MgS0.8125Se0.1875/In0.9375Ga0.0625P on AlAs0.75Sb0.25(001) by ML-HSE06 + SOC (remark: this method failed a lab check) => conduction band offset ΔE_c (positive if lower in MgS0.8125Se0.1875) -0.8 eV
Ge0.28125Si0.71875–Ge0.96875Si0.03125 heterointerface on Si0.75Ge0.25(001) by ML-HSE06 + SOC (remark: this method failed a lab check) => conduction band offset ΔE_c (positive if lower in Si0.71875Ge0.28125) 0.3 eV
Ga0.625In0.375As–In0.0625Al0.125Ga0.8125P heterointerface on InP(001) by ML-HSE06 + SOC (remark: this method failed a lab check) => conduction band offset ΔE_c (positive if lower in In0.375Ga0.625As) 0.4 eV
MgS0.4375Se0.3125Te0.25–InP heterointerface on InP(001) by ML-HSE06 + SOC (remark: this method failed a lab check) => conduction band offset ΔE_c (positive if lower in MgS0.4375Se0.3125Te0.25) -0.9 eV
AlP0.6875As0.3125–In0.9375Ga0.0625As0.1875P0.8125 heterointerface on GaP(001) by ML-HSE06 + SOC (remark: this method failed a lab check) => conduction band offset ΔE_c (positive if lower in AlAs0.3125P0.6875) 0.0 eV
In0.5625Ga0.4375P0.9375Sb0.0625/MgS0.125Se0.75Te0.125 on GaAs(110) by ML-HSE06 + SOC (remark: this method failed a lab check) => conduction band offset ΔE_c (positive if lower in In0.5625Ga0.4375P0.9375Sb0.0625) 0.3 eV
GaP0.125As0.875–Ga0.0625Al0.9375As heterointerface on Ge0.90625Sn0.09375(110) by ML-HSE06 + SOC (remark: this method failed a lab check) => conduction band offset ΔE_c (positive if lower in GaAs0.875P0.125) 0.4 eV
Ge–In0.25Al0.5Ga0.25As0.9375Sb0.0625 heterointerface on Al0.3125Ga0.6875As0.75Sb0.25(001) by ML-HSE06 + SOC (remark: this method failed a lab check) => conduction band offset ΔE_c (positive if lower in Ge) 0.3 eV
GaAs0.1875Sb0.8125/In0.1875Al0.0625Ga0.75As on InP(110) by ML-HSE06 + SOC (remark: this method failed a lab check) => conduction band offset ΔE_c (positive if lower in GaAs0.1875Sb0.8125) -0.6 eV
In0.9375Al0.0625As0.9375Sb0.0625/Hg0.375Cd0.625S0.625Se0.0625Te0.3125 on In0.625Al0.375As(001) by ML-HSE06 + SOC (remark: this method failed a lab check) => conduction band offset ΔE_c (positive if lower in In0.9375Al0.0625As0.9375Sb0.0625) -0.1 eV
Al0.5In0.5As–GaSb0.25As0.75 heterointerface on InP(001) by ML-HSE06 + SOC (remark: this method failed a lab check) => conduction band offset ΔE_c (positive if lower in In0.5Al0.5As) -0.2 eV
In0.25Al0.25Ga0.5As–AlAs heterointerface on GaAs0.5Sb0.5(001) by ML-HSE06 + SOC (remark: this method failed a lab check) => conduction band offset ΔE_c (positive if lower in In0.25Al0.25Ga0.5As) 0.2 eV
In0.4375Ga0.5625As/In0.625Ga0.375P on MgS0.875Se0.125(110) by ML-HSE06 + SOC (remark: this method failed a lab check) => conduction band offset ΔE_c (positive if lower in In0.4375Ga0.5625As) 0.3 eV
CdSe–Ga0.9375Al0.0625Sb heterointerface on GaSb(001) by ML-HSE06 + SOC (remark: this method failed a lab check) => conduction band offset ΔE_c (positive if lower in CdSe) 0.7 eV
Mg0.125Cd0.875Se–ZnTe heterointerface on In0.8125Al0.1875As(001) by ML-HSE06 + SOC (remark: this method failed a lab check) => conduction band offset ΔE_c (positive if lower in Cd0.875Mg0.125Se) 1.3 eV
Ga0.0625Al0.9375Sb–In0.75Al0.25As0.6875P0.3125 heterointerface on InP(001) by ML-HSE06 + SOC (remark: this method failed a lab check) => conduction band offset ΔE_c (positive if lower in Al0.9375Ga0.0625Sb) -0.6 eV